{"compound": "RuMnLa₂O₆", "space_group": "C2/m", "method": "ML-r²SCAN+U", "distance to the next conduction band of its spin [eV]": 0.2}
{"compound": "HfNiAu", "space_group": "P-62m", "method": "ML-r2SCAN", "lowest plasma frequency [eV]": 2.6}
{"compound": "AlNiZn₂", "space_group": "P2₁/m", "method": "ML-r2SCAN", "elastic constant (C66) [GPa]": 70}
{"compound": "SnZn₅Na₂SeS₇", "space_group": "Pmn2₁", "method": "ML-r²SCAN+rVV10 and r²SCAN", "largest longitudinal g [mV m/N]": 75}
{"compound": "RhZr₄Ge", "space_group": "P2/m", "method": "ML-r2SCAN", "unscreened plasma energy of free electrons [eV]": 3.0}
{"compound": "SrNa₂Br₂Cl₂", "space_group": "P-1", "method": "ML-r2SCAN", "Poisson ratio": 0.29}
{"compound": "Co₁₂Y₂As₇", "space_group": "P-6", "method": "ML-r2SCAN", "resistivity times mean free path along worst axis [×10⁻¹⁶ Ω m²]": 72}
{"compound": "CdBaAsH", "space_group": "P4/nmm", "method": "ML-r2SCAN", "vibrational free energy (100 K) [meV/atom]": 44}
{"compound": "C₄O₂N₁₀", "space_group": "P2₁2₁2₁", "method": "ML-r²SCAN shifted to the HSE06 gap", "refractive index at 589 nm (along c)": 1.8}
{"compound": "Te₅Nb₂Ni₆", "space_group": "R-3m", "method": "ML-r2SCAN", "elastic constant (C44) [GPa]": 16}
{"compound": "Mg4Sn3Sb9Pt48", "space_group": "R3", "method": "ML-r2SCAN", "least unscreened plasma energy over polarisations [eV]": 1.8}
{"compound": "V₃RuO₉", "space_group": "P-1", "system": "neutral oxygen vacancy, O-rich chemical potentials", "method": "ML-r2SCAN", "unrelaxed formation energy [eV]": 4.6}